Estimates, from a fitted model

Columns: ML-estimated electron affinity EA [electronvolts]; ML-estimated volume per atom [Å³/atom]; ML-estimated Debye temperature Θ_D [K]; ML-estimated bandgap [eV]; ML-estimated energy of formation [eV/atom]
SrAg2SnSe4, 4.34 26.5 164 1.23 -0.78
OsH12C4Se2Cl4, 3.42 13.26 198 2.64 -0.28
B2Se3 (P21/c, No. 14), 3.52 22.2 198 2.25 -0.23
O0.61Te0.39, 3.21 15.43 245 3.28 -1.06
Cl11Mn3Rb5, 1.38 28.6 213 5.05 -1.99
Rb0.9K0.1CaSb, 1.75 39.4 182 1.55 -0.91
N3ScZn3, 2.89 11.53 534 1.81 -0.72
Al2PAs3Mo, 4.46 19.28 362 0.90 -0.45
Br3I, 4.63 35.4 111 1.80 -0.16
Tb2S2.7Te0.3, 3.78 23.6 267 2.27 -2.29
CaTl4O7, 5.56 14.08 276 2.01 -1.25
Se0.71Te0.29, 4.64 28.2 158 1.29 -0.02
OZn2 (Pn-3m, No. 224), 3.99 14.12 261 1.85 -0.92
CsK3Na2Cd3Sb4, 2.08 33.5 170 0.65 -0.49
CaCs2Nd2S5, 1.99 29.6 249 3.47 -2.16
OSe2, 4.11 22.4 170 2.41 -0.33
Sc6Se11Sn, 4.48 24.1 261 1.03 -1.62
CH6NSnF3, 2.39 10.12 251 4.84 -0.97
H4O3Sr, 1.10 9.52 393 6.30 -1.67
F, 4.35 15.15 157 6.13 -0.22
Al2CaSe2Te2, 3.27 28.2 219 2.67 -1.18
Ti0.06Ge0.94O2 (Cc, No. 9), 4.97 13.11 423 4.43 -1.99
AsKNa2, 1.74 26.2 274 1.02 -0.53
Mg9S6Se4Zn, 2.96 19.45 392 4.08 -1.58
Cl3Ga2H5OSn, 2.60 18.27 178 4.39 -0.77
Yb2Se2.3S0.7, 3.71 24.3 213 1.59 -1.96
Cs6.3N0.7O, 1.72 58.8 69.7 1.49 -0.49
NaEuAs (Pnma), 2.23 27.0 238 0.77 -1.07
OH6NSnV3, 3.09 9.55 389 1.59 -0.51
As2Eu2Zn (Cmc21, No. 36), 2.84 25.8 246 0.84 -1.15